Machine-learning estimates, not calculations

We ran estimated HSE on a pair made of Lu substituting for Si and Mg substituting for Si (Lu_Si–Mg_Si) in alpha-quartz silica and found that its binding energy Eb for (Lu_Si-Mg_Si)^2- from Lu_Si^- + Mg_Si^- (isolated defects minus complex) is 0.08 eV.
We ran ML-HSE on a pair made of P substituting for In and interstitial C (P_In–C_i) in bixbyite indium oxide (Ia-3) (remark: shallow levels aren't counted) and found that its trap level Et − Ev (+/0) is 2.37 eV.
When vanadium diffusing interstitially in monoclinic zirconia (P2_1/c) (q=+2) is calculated with ML-predicted HSE, the migration barrier is 2.69 eV.
We ran ML-estimated HSE on P on O's site next to a vacancy of O in InGaZnO4 (P2/m) (an ordered alloy) (remark: shallow levels aren't counted) and found that its trap level Et − Ev (7+/5+) is 0.63 eV.